Estimates for ideal, clean interfaces

According to estimated r2SCAN+rVV10, a BaMg2P2(0001) [P-3m1]/silicon carbide (100) [F-43m] stack has a work of separation per unit area of 2.39 J m⁻².
According to estimated r2SCAN+rVV10, Ga(010) on LiF(110) (rock salt structure) (remark: this method failed a lab check: a work of adhesion's change between two substrates) has an interface separation energy of 0.37 J m⁻².
At the estimated r2SCAN+rVV10 level, a scandium monosilicide (010) [Cmcm]/zirconia(110) [Fm-3m] stack (remark: this method failed a lab check: work of separation) shows a work of separation per unit area of 2.19 J m⁻².
According to estimated r2SCAN+rVV10, Fm-3m NaCl(100) on P4/nmm BaHCl(001) has a work of separation per unit area of 0.21 J m⁻².
According to estimated r2SCAN+rVV10, a copper(I) sulfide (100) [P43212]/cadmium telluride (110) [F-43m] stack has a work of separation per unit area of 0.39 J m⁻².
According to estimated r2SCAN+rVV10, a thorium monoselenide (100) [Fm-3m]/tantalum hemicarbide (10-10) [P-3m1] stack has a work of separation per unit area of 3.26 J m⁻².
According to estimated r2SCAN+rVV10, a cobalt(10-10) [P63/mmc]/Ba2PdF6(100) [Cmce] stack (remark: this method failed a lab check: work of separation) has a work of separation per unit area of 0.91 J m⁻².
According to estimated r2SCAN+rVV10, a LiPb(11-20) [R-3m]/Ge4As2Te7(0001) [R-3m] stack (remark: this method failed a lab check: work of separation) has a work of separation per unit area of 0.56 J m⁻².
According to estimated r2SCAN+rVV10, a Ti3Ge(101) [I-4]/sodium iodide (110) [Fm-3m] stack (remark: this method failed a lab check: work of separation) has a work of separation per unit area of 0.75 J m⁻².
According to estimated r2SCAN+rVV10, P4/mmm CuAu(001) on P4/nmm SrTiN2(001) (remark: this method failed a lab check: work of separation) has a work of separation per unit area of 1.64 J m⁻².
At the estimated r2SCAN+rVV10 level, a Zr3Si(100) [P42/n]/zirconium monotelluride (10-10) [P-6m2] stack shows a work of separation per unit area of 1.91 J m⁻².
According to estimated r2SCAN+rVV10, a Mo3B2(201) [P4/mbm]/Nb3Se4(10-10) [P63/m] stack has a work of separation per unit area of 2.08 J m⁻².